# Learned estimates of DFT results for materials that may not exist (not simulated directly)

NbTe2 contact to diamond(110)
functional: ML-r2SCAN with HSE06 band edges
remark: this method failed a lab check
electron barrier: 3.8 eV

Pt3Zn contact to Ga2AsP(001)
functional: ML-r2SCAN with HSE06 band edges
remark: this method failed a lab check
electron barrier: 1.1 eV

PdAs2 contact to GaP(001)
functional: ML-r2SCAN with HSE06 band edges
remark: this method failed a lab check
electron barrier: 1.4 eV

Ni3Sn4 on Ge(111)
functional: ML-r2SCAN with HSE06 band edges
remark: this method failed a lab check
electron barrier: 0.7 eV